Surrogate-model predictions

δ-TaNi₃(100)/bct In(101) interface
functional: ML-predicted r2SCAN+rVV10
work of separation per unit area: 2.6 J/m2

Cmcm Ta3N5(110) on Pnma K2SO4(100)
functional: ML-predicted r2SCAN+rVV10
work of separation per unit area: 0.7 J/m2